Rough figures, taken from calculations and perturbed at random

Within approximate hybrid DFT (HSE06), a complex of an interstitial H atom and a missing F atom in cubic CaF2 (space group No. 225) (remark: the atom fills the vacancy; at or just beyond a band edge in HSE06) is found to have a (0/2-) defect level below the bottom of the conduction band of 0.11 eV.
Within approximate hybrid DFT (HSE06), a complex of a missing P atom and Cd replacing In in ZB InP is found to have a pairing energy for Fermi level at the valence band maximum (> 0 is attractive) of 1.08 eV.
Within approximate hybrid DFT (HSE06), a complex of O replacing N and F replacing N in α-GaN is found to have a pairing energy for (F(N)–O(N))[1+] from F(N)[0] + O(N)[1+] (> 0 is attractive) of 0.59 eV.
Within approximate hybrid DFT (HSE06), a complex of Zr replacing Al and S replacing N in 2H-AlN is found to have a pairing energy for Fermi level at the valence band maximum (> 0 is attractive) of -0.84 eV.
F on O's site next to Y on Hf's site in HfO2 (space group Pca21) was studied in approximate hybrid DFT (HSE06), where its pairing energy for Fermi level in the middle of the gap (> 0 is attractive) equals 0.54 eV.
Zn migration by the interstitial mechanism in BN (space group P63/mmc) (hexagonal, charge 0) was studied in approximate hybrid DFT (HSE06), where its migration barrier in the (0 0 1) plane equals 0.25 eV.
A complex of a missing La atom and Hf replacing Al in rhombohedral perovskite LaAlO3 was studied in approximate hybrid DFT (HSE06) (remark: the host may rearrange around Hf_Al–v_La(0)), where its pairing energy for (Hf(Al)–v(La))[0] from Hf(Al)[1+] + v(La)[1-] (> 0 is attractive) equals 0.63 eV.
Within approximate hybrid DFT (HSE06), Be(i) diffusion in monoclinic InGaZnO4 (space group No. 10) (ordered crystalline, 2+ charge state) is found to have a migration energy along [0 1 0] of 0.97 eV.